Rough figures, taken from calculations and perturbed at random

1. HfZrO4 (Pc), single Sc atom replacing Hf and substitutional Sr on the Hf site on neighbouring sites, an ordered alloy: approximate HSE06 binding energy, neutral complex from neutral partners 0.98 eV